Estimates, from a fitted model

For each compound: ML-estimated hardness [GPa]; ML-estimated Debye temperature θ_D [K]; ML-estimated atomic volume Ω [Å³]; ML-estimated highest optical phonon frequency [cm⁻¹]; ML-estimated Young's modulus [GPa]
TaVC2 is 32 690 10.14 720 495
CeMo3 is 4.8 280 18.34 280 152
Ni1.01Co1.99Cr0.06Pb0.01Bi0.01S3.92 is 5.1 380 14.87 390 121
Ti0.28Al0.72N is 25 960 9.27 730 431
Lu5Ni19Ga6 (#191) is 7.0 330 13.77 310 179
Ba3Ta2CuO9 is 10 370 13.65 810 182
Fe2MoSi4 is 11 670 12.52 480 319
V2AgN is 5.5 400 12.18 580 202
I5Si3 is 1.1 130 37.5 450 18.7
Y3Ga5S12 is 4.1 320 21.9 410 77
NaGa2AgGeS6 is 3.3 250 22.4 440 44.7
Ge3As4 is 4.6 280 22.9 290 73
Ti0.6W0.4C is 34 730 10.22 710 521
HoCd2 is 1.6 220 23.8 150 84
NdCoSi3 is 6.0 460 16.31 420 181
Hf11Ge8 is 6.3 310 18.63 260 210